ML estimates for real and hypothetical materials

La$_2$Co$_2$Ge (space group C2/c) by ML-DFT (r2SCAN) → permittivity at 633 nm (ε2) 25.4
Ca4Mg2Nb3Ga3N12 (space group C2221) by ML-DFT (r2SCAN) → distance to the next conduction band 0.22 eV